## glassy Ti0.66Si0.2Zn0.14O1.86
ML-r²SCAN+rVV10 results
remark: a learned potential made the glass
mass per unit volume: 3.71 g/cm^3

## hexagonal LaRhPdIn [P-6m2, No. 187]
ML-r2SCAN results
predicted energy gap: 0.00 eV